ML estimates for known or invented materials.

When MnFeAl3 (Cmcm) is calculated with ML-r2SCAN, the K0 is 111 GPa. We ran ML-r²SCAN+U on Mn6VO12 (R-3) and found that its K0 is 180 GPa.